Q: What does ML-r²SCAN give for the (01-18) surface plane of Y-Mg-Pt-Al compound YMg<sub>2</sub>Pt<sub>4</sub>Al (#166)?
A: The surface energy is 1.21 J m-2.